Ca3SnO4 (Pmmm), (010) surface, from the bulk band edges | ML-HSE06 | EA: 1.45 eV
Ba1 Fe2 S4(211) (P4/nbm), from the bulk band edges | ML-HSE06 | EA: 3.97 eV
Be1 Sb2(100) (Pna21), from the bulk band edges | ML-HSE06 | EA: 3.70 eV
As1 Ca1 Ge1 P1(100) (Cc), from the bulk band edges | ML-r2SCAN | EA: 3.21 eV
Ga5 Nb3 Ni12 O28 Sr1(011) (P-1), from the bulk band edges | ML-r2SCAN | EA: 3.04 eV
RbMo3Br7 (P42/nmc), (201) surface, from the bulk band edges | ML-r²SCAN+U+rVV10 | EA: 3.50 eV
Ge3Hf2O10 (Cmm2), (010) surface, from the bulk band edges | ML-r2SCAN | EA: 4.92 eV
Ce1 Mg1 O4 Zn1(110) (Imma), from the bulk band edges | ML-r2SCAN | EA: 3.49 eV
O1 S2 Sc2(121) (Pnma), from the bulk band edges | ML-r2SCAN | EA: 4.15 eV
InSbSi2Se6 (P-31c), (10-12) surface, from the bulk band edges | ML-r²SCAN+rVV10 | EA: 4.62 eV
BaMg2As2 (P-3m1), (10-11) surface, from the bulk band edges | ML-HSE06 | EA: 2.17 eV
F2 O1 Si1(100) (P21), from the bulk band edges | ML-HSE06 | EA: 2.10 eV
Ge6 O13 Ra2(31-1) (C2/m), from the bulk band edges | ML-r²SCAN+U | EA: 3.20 eV
BaSe (barium selenide) (Pnma), (101)-oriented surface, from the bulk band edges | ML-r²SCAN+rVV10 | EA: 2.34 eV
Cd1 Ga1 Li1 Si1 Te4(103) (I-4), from the bulk band edges | ML-HSE06 | EA: 3.74 eV
B2 Na2 O3 Se1(100) (C2), from the bulk band edges | ML-r2SCAN | EA: 0.95 eV
I6 K2 Ti1(331) (Fm-3m), from the bulk band edges | ML-HSE06 | EA: 4.78 eV
As1 Cd1 Ge4 P5(201) (Pmma), from the bulk band edges | ML-r2SCAN | EA: 4.27 eV
Ag1 F4 In1(301) (I4/mcm), from the bulk band edges | ML-HSE06 | EA: 5.23 eV
Cr5 Ni4 O25 Os6(100) (Pnnm), from the bulk band edges | ML-r²SCAN+U | EA: 4.80 eV
C5H13NO (P21/c), (111) surface, from the bulk band edges | ML-r2SCAN | EA: 0.28 eV
Rb3P (rubidium phosphide) (P63/mmc), (10-10)-oriented surface, from the bulk band edges | ML-HSE06 | EA: 1.40 eV
Cu1 Ir1 S4 Si1(011) (Imma), from the bulk band edges | ML-HSE06 | EA: 3.72 eV
Ba2SnO4 (barium orthostannate) (Cmce), (100)-oriented surface, from the bulk band edges | ML-HSE06 | EA: 0.65 eV